Machine-learning estimates for materials that may not exist (not simulated directly)

Within ML-r2SCAN meta-GGA, Be2 O7 Ra1 Si2 (space group Pmn21) is found to have a mh of 5.9 m_0.
Al (111) on Ca2Ge (100), fit 2 was studied in ML-r2SCAN+rVV10 (remark: this method failed a lab check), where its ideal work of separation (W_sep) equals 1.09 J m⁻².
MgIn2O4 (magnesium indium oxide) (space group Imma) was studied in ML-r2SCAN meta-GGA (remark: without LO-TO splitting), where its ω_max(Γ) equals 651 cm^-1.
the Cu3Au (111)/TeO2 (101) (paratellurite structure) interface was studied in ML-r2SCAN+rVV10 (remark: this method failed a lab check), where its separation work equals 0.70 J m⁻².
Ag1 La1 Mg1 Te3 (space group Cmcm) was studied in ML-r2SCAN and r2SCAN+rVV10, where its static k value equals 19.4.
Within ML-r2SCAN meta-GGA, Hf6 Pd1 Sn2 (space group P-62m) is found to have an estimated band gap of 0.00 eV.
Within ML-r2SCAN meta-GGA, melt-quenched amorphous 29.9Y2O3-48.1SiO2-11.7TiO2-10.4SrO (mol%) (remark: a learned potential made the glass) is found to have an energy of formation (E_form) of -3.41 eV per atom.
Within ML-r2SCAN+rVV10, Ge1 Li2 Mg3 S1 Se2 Te3 (space group P1) is found to have a formation energy of -1.01 eV per atom.
Within ML-r2SCAN+U, the O8 Sb2 V1 Y1(100) surface (space group C2) is found to have a surface energy per unit area of 0.90 J m⁻².
Ca2 Ir2 O2 Ta1 (space group I4/mmm) was studied in ML-r2SCAN+rVV10, where its plasma energy equals 3.98 eV.
the Br2 Cd1 Cs1 I1(112) surface (space group P4/mmm) (from the bulk band edges) was studied in ML-HSE06 hybrid DFT, where its ionization energy equals 6.63 eV.
the Cu3Au (111)/LaGaO3 (120) (orthorhombic perovskite structure) interface was studied in ML-r2SCAN+rVV10 (remark: this method failed a lab check), where its separation work equals 1.05 J m⁻².
Within ML-DFT (PBEsol), the Co1 Ga5(101) surface (space group I4/mcm) is found to have an E_vac − EF of 4.36 eV.
Within ML-r2SCAN+rVV10, Cd2 Mg2 Se1 Te3 (space group R3m) is found to have a bulk modulus K of 42.7 GPa.
Within ML-r2SCAN meta-GGA, As4 Cd1 Rb2 Zn4 (space group Cmcm) is found to have an optical dielectric constant of 10.9.
melt-quenched amorphous Al0.75Zr0.25O1.349N0.184 was studied in ML-r2SCAN with HSE06's shift (remark: a learned potential made the glass; this method failed a lab check), where its estimated Tauc gap equals 4.59 eV.
Within ML-r2SCAN+U, a neutral Ba-site vacancy in Ba2 Cr3 Ga6 O12 Sr1 (space group I4/mmm) (at the Ba-rich extreme) is found to have an E_form of 4.94 eV.
amorphous Al45Ni45Ti10 oxide was studied in ML-r2SCAN+rVV10 (remark: a learned potential made the glass), where its Young's modulus (Y) equals 130 GPa.
Within ML-r2SCAN+rVV10 with HSE06 band edges, Pd on Sc's site in BaCuScTe2Se (space group Cmcm) (remark: further charges may be stable) is found to have a (-1/0) thermodynamic transition level above the valence band edge of 0.25 eV.
Within ML-r2SCAN with hybrid band edges, amorphous Hf0.9Ca0.1O1.9 deposited on 4H-SiC (remark: a learned potential made the glass; this method failed a lab check) is found to have an electron injection barrier of 0.85 eV.
Fe on Nd's site in Nd3BiO6 (space group Ia-3) was studied in ML-r2SCAN with HSE06 band edges (remark: further charges may be stable; 4f levels left out), where its (0/+1) thermodynamic transition level above the valence band edge equals 0.73 eV.
Within ML-RPBE, the Ca2 La5 Y1(103) surface (space group I4/mmm) is found to have an adsorption energy of atomic hydrogen at the GGA-RPBE level of -0.75 eV.
Within ML-r2SCAN+U, Ba1 Fe6 O11 Zn1 (space group R-3m) (remark: without LO-TO splitting) is found to have an ω_max(Γ) of 706 cm^-1.
Er12 N4 O9 S3 (space group Pnma) was studied in ML-r2SCAN meta-GGA (remark: without LO-TO splitting), where its ω_max(Γ) equals 739 cm^-1.